Output of a DFT surrogate for possibly hypothetical materials:

| Compound | Functional | Remark | n-type Schottky barrier [eV] |
|---|---|---|---|
| Ru2Si/SiGe (001) contact | ML-r2SCAN with HSE06 band edges | this method failed a lab check | 0.78 |
| Ti2O (01-11) (P-3m1)/CaTiO3 (001) (Pnma) Schottky contact | ML-r2SCAN+rVV10 with HSE06 band edges | this method failed a lab check | 0.14 |